Estimated by a model fitted to DFT

At the ML-predicted r2SCAN+rVV10 level, Al (100) (Fm-3m) grown on FeRh (100) (Pm-3m) shows a work of separation of 3.73 J/m².

At the ML-predicted r2SCAN+rVV10 level, CrB (111) (Cmcm) grown on ThNi2 (10-11) (P6/mmm) shows a work of separation of 3.72 J/m².

According to ML-predicted r2SCAN+rVV10, Sc2Si2O7 (010) (C2/m) grown on ScPtSb (110) (F-43m) has a work of separation of 1.34 J/m².

At the ML-predicted r2SCAN+rVV10 level, YGe (111) (Cmcm) grown on MgSiAs2 (100) (I-42d) (remark: this method failed a lab check: work of separation) shows a work of separation of 1.55 J/m².